Pb5(AsO4)3Br (P63/m) / ML-r2SCAN shifted to the HSE06 gap / α at 589 nm (direct transitions only) 0.0 per μm
Na4Ho3Cr5Br3O20 (C2/m) / ML-r2SCAN+U shifted to the HSE06 gap / α at 589 nm (direct transitions only) 0.0 per μm
Sr3PtO4 (I4/mmm) / ML-r2SCAN shifted to the HSE06 gap / α at 589 nm (direct transitions only) 0.0 per μm
Na4BaU3O12 (C2/c) / ML-r2SCAN shifted to the HSE06 gap + spin-orbit coupling / α at 589 nm (direct transitions only) 0.0 per μm
ZnAu2O4 (I41/a) / ML-r2SCAN shifted to the HSE06 gap / α at 589 nm (direct transitions only) 0.0 per μm
NdSeCl (P4/nmm) / ML-r2SCAN shifted to the HSE06 gap + spin-orbit coupling / α at 589 nm (direct transitions only) 1.2 per μm
MgV3O(PO4)3 (P21/m) / ML-r2SCAN+U shifted to the HSE06 gap / α at 589 nm (direct transitions only) 0.1 per μm
P22H8O8 (P-1) / ML-r2SCAN+rVV10 shifted to the HSE06 gap / α at 589 nm (direct transitions only) 0.0 per μm